Surrogate-model predictions for possibly hypothetical materials (not calculations)

Crystal; Theory; Valence band step from BeTe to Ba3P4 [eV]
orthorhombic Ba3P4 (010) on top of zinc-blende BeTe (110); ML-r²SCAN+rVV10 with HSE06 band edges; 0.83